Machine-learning estimates for real and hypothetical materials (not calculations):

At the ML-r2SCAN+rVV10 level, ordered BeAl2CuSe0.625S4.375 (Pmm2) shows an electronic density of states at the Fermi level N(EF) of 0.248 per eV per atom.
According to ML-r²SCAN, Y4Rh3Pt9 (I4/mmm) has an electronic density of states at the Fermi level N(EF) of 0.72 per eV per atom.
According to ML-r²SCAN, HfPdAu4 (C2/m) has an electronic density of states at the Fermi level N(EF) of 0.314 per eV per atom.
At the ML-r²SCAN level, Hf3Pd3Y2 (P6_3/mcm) shows an electronic density of states at the Fermi level N(EF) of 0.91 per eV per atom.
According to ML-r2SCAN+rVV10, La3Al (Pmm2) has an electronic density of states at the Fermi level N(EF) of 1.15 per eV per atom.
According to ML-r²SCAN, Al8Ga4Pt2Rh5 (C2/m) has an electronic density of states at the Fermi level N(EF) of 0.241 per eV per atom.
According to ML-r²SCAN, UFe8Au4 (I4/mmm) has an electronic density of states at the Fermi level N(EF) of 0.71 per eV per atom.
At the ML-r²SCAN level, In3Zr2N5 (Amm2) shows an electronic density of states at the Fermi level N(EF) of 0.126 per eV per atom.